Estimates from a network trained on simulations for materials that may not exist

* RhRuSi2Y [I-4m2, #119]: ML-r2SCAN estimated band gap 0.00 eV
* Ti3NbZn2 [Cmmm]: ML-r2SCAN plasma frequency 2.66 eV
* C4Fe [P-1, #2]: ML-r2SCAN resistivity at 300 K 34.2 μΩ cm
* monolayer α-In2Se3 (octahedral In down)/IrTe2 interface: ML-r²SCAN+rVV10 with HSE06 band edges (remark: this method failed a lab check) electron barrier -0.16 eV
* InP/Ge0.34375Si0.65625 heterostructure, (001) orientation, at the in-plane lattice constant of InP: ML-HSE06+SOC (remark: this method failed a lab check) hole barrier from the first layer into the second -0.64 eV
* BeLiN [P2_1/c, #14], Ba_Li: ML-DD-RSH-CAM (remark: further charges may be stable) transition level above valence band (0/-1) 4.55 eV
* amorphous SiO2/HfO2 stack with an oxide layer whose cations are 75% strontium and 25% niobium: ML-r2SCAN (remark: a learned potential made the glass; this method failed a lab check; the HfO2 is largely crystalline) threshold shift -0.963 V
* NaNb3O8 [Cm, #8], 300 K: ML-r2SCAN isotopically pure lattice thermal conductivity 2.57 W/(m K)
* Cs2S(100) covered by MgSc2S4(110): ML-r²SCAN+rVV10 (remark: this method failed a lab check) work of separation 0.68 J/m²
* monolayer HfS2/Os(10-10) interface: ML-r²SCAN+rVV10 with HSE06 band edges (remark: this method failed a lab check) electron barrier 0.56 eV
* Sc2Zr3RhGe4 [P-4m2]: ML-r2SCAN plasma frequency 2.57 eV
* BaSnO3(110) covered by cubic GeTe(100): ML-r²SCAN+rVV10 (remark: this method failed a lab check) work of separation 0.94 J/m²